{"formula": "La5O4(IrO3)2Cl3", "sg": "C2/m", "xc": "ML-DFT-r2SCAN", "estimated band-gap energy [eV]": 0.30}